Machine-learning estimates, not calculations

Within estimated r2SCAN+rVV10, tetragonal In(110) on top of tetragonal PtS(101) (remark: this method failed a lab check: work of separation) is found to have a separation work of 1.64 J/m2. Within estimated r2SCAN+rVV10, P-62m Pd2Si(11-21) on P63/mmc Tc(0001) is found to have a separation work of 4.11 J/m2. tetragonal CuAl2(101) on top of monoclinic Ba2Bi2O5(100) was studied in estimated r2SCAN+rVV10 (remark: this method failed a lab check: work of separation), where its separation work equals 1.3 J/m2. monoclinic TiO(20-1) on top of cubic PbS(100) was studied in estimated r2SCAN+rVV10 (remark: this method failed a lab check: work of separation), where its separation work equals 1.53 J/m2. Within estimated r2SCAN+rVV10, cubic InP(110) on top of orthorhombic BaMgF4(010) is found to have a separation work of 0.65 J/m2. Hf-ended aluminium diboride-structured HfB2(0001) with a Pd(111) overlayer was studied in estimated r2SCAN+rVV10 (remark: this method has passed no lab check, and failed one on pairs that react), where its ideal work of separation (W_sep) equals 5.7 J/m2. Fdd2 Ag2O3(010) on P-6m2 GaSe(0001) was studied in estimated r2SCAN+rVV10, where its separation work equals 0.67 J/m2. Within estimated r2SCAN+rVV10, cubic TaN(100) on top of hexagonal C(0001) is found to have a separation work of 0.54 J/m2. Within estimated r2SCAN+rVV10, Imma BaAg2(011) on P63/mmc Mg(0001) is found to have a separation work of 1.1 J/m2. hexagonal Cd(10-11) on top of cubic K3OI(100) was studied in estimated r2SCAN+rVV10 (remark: this method failed a lab check: work of separation), where its separation work equals 0.99 J/m2. Within estimated r2SCAN+rVV10, rhombohedral RbDyO2(10-14) on top of tetragonal TeO2(110) is found to have a separation work of 1.2 J/m2. Within estimated r2SCAN+rVV10, TaN(10-11) (P-6m2) on top of rhombohedral CaSnF6(11-20) (remark: this method failed a lab check: work of separation) is found to have a separation work of 3.06 J/m2. trigonal PtSe2(0001) on top of tetragonal Sn(100) was studied in estimated r2SCAN+rVV10, where its separation work equals 0.57 J/m2. Fm-3m CdO(100) on P-6m2 GaSe(0001) was studied in estimated r2SCAN+rVV10, where its separation work equals 0.45 J/m2. cubic PrHg(100) on top of tetragonal Ba2SnO4(001) was studied in estimated r2SCAN+rVV10 (remark: this method failed a lab check: work of separation), where its separation work equals 1.24 J/m2. Within estimated r2SCAN+rVV10, hexagonal Be(10-10) on top of SiO2(110) (I-42d) (remark: this method failed a lab check: work of separation) is found to have a separation work of 1.89 J/m2. orthorhombic HfSi(001) on top of cubic Cu(111) was studied in estimated r2SCAN+rVV10, where its separation work equals 3.06 J/m2. Within estimated r2SCAN+rVV10, tetragonal TaAs(001) on top of cubic TlBr(100) (remark: this method failed a lab check: work of separation) is found to have a separation work of 0.32 J/m2. P4/mmm TiAl(001) on F-43m ZnSe(110) was studied in estimated r2SCAN+rVV10 (remark: this method failed a lab check: work of separation), where its separation work equals 2.67 J/m2. cubic Nb3Sn(111) on top of cubic AuZn(111) was studied in estimated r2SCAN+rVV10, where its separation work equals 3.64 J/m2. Within estimated r2SCAN+rVV10, Pnnm PtGe2(110) on R-3m NaN3(01-12) (remark: this method failed a lab check: work of separation) is found to have a separation work of 0.32 J/m2. orthorhombic RuB2(110) on top of tetragonal TiSb2(101) was studied in estimated r2SCAN+rVV10, where its separation work equals 2.19 J/m2. Within estimated r2SCAN+rVV10, cubic AuZn(110) on top of rhombohedral Ba2BiSbO6(11-20) (remark: this method failed a lab check: work of separation) is found to have a separation work of 1.14 J/m2. Within estimated r2SCAN+rVV10, Pnma ZrGe(001) on Fm-3m Na2O(110) (remark: this method failed a lab check: work of separation) is found to have a separation work of 1.76 J/m2.